README: all listed values are machine-learned estimates of what the stated method would give and should not be cited as calculations or measurements. Some random noise has been added.

If ML-HSE06 is used for the sulfur–iron complex ($\mathrm{S_{i}}$–$\mathrm{Fe_{Si}}$) in Si-I, the resulting binding energy (positive if they attract) (between neutral defects) is about 1.6 eV.
The ML-HSE06 value of the E_bind for neutral pair from neutral constituents (positive means attraction) for an interstitial W atom next to a substitutional Cr impurity in Si is 2.7 eV.
For a system consisting of an extra Fe atom between lattice sites trapped by the vacancy-centred S4V cluster in α-germanium, the ML-HSE06 incremental binding energy (separate cluster and interstitial minus the combined complex, all neutral) is about 1.67 eV.
The short answer is that the ML-HSE06 binding energy of the complex for neutral pair from neutral constituents (> 0 is attractive) for Y on Si's site next to interstitial Zn in diamond cubic Si (Fd-3m) is 2.3 eV.
For a complex of N on the Ge site and interstitial Cr (N_Ge–Cr_i) in zinc-blende Si0.5Ge0.5 (an ordered alloy), the Eb (neutral defects, positive means attraction) expected from ML-HSE06 is about 2.64 eV.
Checked the ML-HSE06 binding energy (positive if they attract) (between neutral defects) for the Be_{Ge}–Y_{Si} pair in zincblende Si0.5Ge0.5 (F-43m, alloy in an ordered configuration) and got 1.63 eV.
For the binding energy (positive if they attract) (between neutral defects) of interstitial Cr next to interstitial O in zinc-blende SiGe (F-43m, an ordered alloy), ML-HSE06 yields about 0.61 eV.
The short answer is that the ML-HSE06 interstitial trapping energy for the complex formed when an extra Fe atom between lattice sites joins a monovacancy with three S substituted in its first shell in diamond cubic Si (Fd-3m) (remark: all defects neutral) is about 1.6 eV.
Based on ML-HSE06, the total binding energy for a vacant site bordered by three Be in substitutional positions in diamond cubic Si (Fd-3m) (remark: all defects neutral) is estimated at about 4.4 eV.
Evaluating the interstitial binding energy (relative to the existing neutral cluster and a distant neutral interstitial, positive if bound) for the Ru interstitial held at a vacant site bordered by one Sn in substitutional positions in diamond cubic Si (Fd-3m) with ML-HSE06 gives 3.35 eV.
The ML-HSE06 value of the neutral-interstitial binding energy for the complex formed when an extra Cl atom between lattice sites joins a cluster of two Ge substituted next to a vacancy in Si is 3.56 eV.
For a system consisting of Ag on Ge's site next to Re on Si's site in zinc-blende SiGe (F-43m, an ordered alloy), the ML-HSE06 pairing energy (positive if bound) for neutral defects is 1.0 eV.
For reference, the ML-HSE06 Eb (positive means attraction) for neutral pair from neutral constituents for interstitial F adjacent to a Be-on-Ge substitution (F_i–Be_Ge) in zinc-blende Si0.5Ge0.5 (F-43m, cubic, modeled as an ordered alloy) is 1.7 eV.
Note on the Hf_i defect attached to a vacancy decorated with four Te on adjacent substitutional sites in diamond-cubic Ge (Fd-3m): sequential binding energy (energy with which the preformed neutral cluster holds one further neutral interstitial) with ML-HSE06 is 1.64 eV.
With exchange and correlation described by ML-HSE06, the complex binding energy (> 0 is attractive) for neutral defects for a H-on-Ge substitution paired with a Ta-on-Ge substitution in zinc-blende GeSi (#216, ordered alloy) is about 2.9 eV.
For the incremental binding energy (separate cluster and interstitial minus the combined complex, all neutral) for a vacancy decorated with one Ga on adjacent substitutional sites in silicon with Ni at an interstitial site attached, the ML-HSE06 value is 3.4 eV.
The ML-HSE06 number for the pair binding energy for neutral pair from neutral constituents (positive if bound) of the Au-Se pair (Au(i)–Se(Ge)) in α-germanium is about 1.3 eV.
